# Output of a DFT surrogate (not simulated directly)

formula, space group, system, theory, remark, result
K3Ni5ZnAs6, Imm2, (110) surface, ML-r²SCAN, -, adsorption energy of F by r2SCAN -1.2 eV
CsNaPuF6, "P-31c, No. 163", -, ML-r2SCAN+U, without LO-TO splitting, highest zone-center phonon frequency 512 cm⁻¹